# Predictions of a model fitted to DFT (not simulated directly)

crystal  theory  interface energy per unit area [J m⁻²]
AlSb (001)–CaAg interface  ML-r2SCAN  -0.89
4H-SiC (0001)–TiGe2 interface  ML-r2SCAN  1.65